Rough figures, taken from calculations and perturbed at random

Task: estimate the approximate HSE06 result for Hf replacing an Al atom paired with a H atom at an interstitial site in α-Al2O3.
Answer: energy lowering upon pairing, Hf_Al(-1) + H_i(-1) → Hf_Al–H_i(-2) 0.71 eV

Q: What does approximate HSE06 give for copper substituting for zinc next to the oxygen vacancy in wurtzite ZnO?
A: The binding energy for all-neutral constituents is -0.42 eV.

Task: estimate the approximate HSE06 result for Ca substituting for Zr paired with Sc at a Zr site in monoclinic ZrO2 (space group P21/c) (remark: the host may rearrange around Ca_Zr–Sc_Zr(0); the host may rearrange around Ca_Zr(0)).
Answer: neutral complex dissociation energy 0.83 eV

Q: What does approximate HSE06 give for one C atom in place of a host O atom adjacent to one Ta atom in place of a host Hf atom in polar orthorhombic HfO2?
A: The binding energy associated with C_O(-2) + Ta_Hf(+1) → C_O–Ta_Hf(-1) is 1.15 eV.

Task: estimate the approximate HSE06 result for the Al_Zn-V_Zn complex in zinc-blende ZnSe (space group F-43m) (remark: the host may rearrange around Al_Zn–v_Zn(+1)).
Answer: binding energy (attraction positive) for Al_Zn(+1) + v_Zn(0) → Al_Zn–v_Zn(+1) 0.35 eV

Task: estimate the approximate HSE06 result for a complex of substitutional Se on the Si site and an interstitial N atom at nearest-neighbour separation in silicon.
Answer: pair binding energy at total charge +1 1.45 eV